Estimated by a model fitted to DFT

Within surrogate r2SCAN+rVV10, a CoSi2 (111) (Fm-3m)/Cu3Al (001) (Pmmn) junction is found to have an ideal work of separation of 2.6 J/m2.
Within surrogate r2SCAN+rVV10, P63/mmc Nb2GaC(0001) on R-3m KNdTe2(0001) (remark: this method failed a lab check: work of separation) is found to have an ideal work of separation of 0.5 J/m2.
Within surrogate r2SCAN+rVV10, P63/mmc Hf(0001) on Cmc21 Ge2ON2(110) (remark: this method failed a lab check: work of separation) is found to have an ideal work of separation of 3.4 J/m2.
Within surrogate r2SCAN+rVV10, a ZrTe (11-20) (P-6m2)/Ni3B (001) (Pnma) junction is found to have an ideal work of separation of 2.8 J/m2.